Output of a DFT surrogate for materials that may not exist

Calculations on hexagonal Er (10-10) on cubic AgBr (111) with ML-r2SCAN+rVV10 (remark: this method failed a lab check) yield a work of separation of 2.60 J/m².